Surrogate-model predictions

ML-predicted HSE06 predicts that the (F_S + Ga_W) complex in 2H-tungsten disulphide has a binding energy of the complex (EF at midgap, energy cost of separating the pair) of 1.81 eV. ML-r2SCAN gives the Mg–vacancy pair moving on the N sublattice in WC-type tantalum mononitride a migration barrier of 4.69 eV.